crystal  symmetry  case  functional  E_surf [J/m²]
CsNa2TeCl  Cmcm  (110) surface plane  ML-r2SCAN+rVV10  0.3
HfNb4Mo  P-3m1  (11-20) surface  ML-DFT (r2SCAN)  2.2